amorphous 67.5WO3·25.8Y2O3·6.6Ta2O5 by ML-r2SCAN with HSE06's shift (remark: a learned potential made the glass; this method failed a lab check) → predicted E_Tauc 4.35 eV
a-Ge15Sb9Te64Se12 by ML-r2SCAN with HSE06's shift (remark: a learned potential made the glass; this method failed a lab check) → predicted E_Tauc 0.66 eV